- Lu2Ti5Nb5Al3O30 in P1, interstitial H: ML-DD-RSH-CAM (remark: further charges may be stable) transition level above valence band (+1/0) 4.44 eV
- SrSnTeO6 in P312, #149, N_O: ML-HSE06 hybrid DFT (remark: further charges may be stable) transition level above valence band (+1/0) 1.22 eV
- Ba2GeO4 in P2_1/c, #14, Al_Ge: ML-r2SCAN with HSE06 band edges (remark: further charges may be stable) transition level above valence band (+1/0) 0.91 eV
- SnSe in Pnma, #62, substitutional vanadium impurity at the tin site: ML-r2SCAN+rVV10 with HSE06 band edges (remark: further charges may be stable) transition level above valence band (+1/0) 0.15 eV
- ordered Ga0.2Al0.8P in Imm2, #44, Cr_Ga: ML-HSE06 hybrid DFT (remark: further charges may be stable) transition level above valence band (+1/0) 0.43 eV
- SrGa2O4 in P21/c, Ge on Ga's site: ML-HSE06 hybrid DFT (remark: further charges may be stable) transition level above valence band (+1/0) 4.61 eV
- InVO4 in I4_1/a, #88, Vac_V: ML-r2SCAN with HSE06 band edges (remark: further charges may be stable) transition level above valence band (+1/0) 1.93 eV
- Ba3In2As4 in C2/c, As on In's site: ML-r2SCAN+rVV10 with HSE06 band edges (remark: further charges may be stable) transition level above valence band (+1/0) 0.30 eV
- Ra2Sb2O7 in P-1, Ra vacancy: ML-HSE06 hybrid DFT (remark: further charges may be stable) transition level above valence band (+1/0) 0.95 eV
- Cu2TiO4 in I4_1/amd, #141, F_O: ML-HSE06 hybrid DFT (remark: further charges may be stable) transition level above valence band (+1/0) 2.11 eV
- CsNaTlSb in Pbcn, #60, V_Sb: ML-DD-RSH-CAM (remark: further charges may be stable) transition level above valence band (+1/0) 0.75 eV
- CuSnGaS3 in Cm, #8, Sb_Sn: ML-HSE06 hybrid DFT (remark: further charges may be stable) transition level above valence band (+1/0) 1.12 eV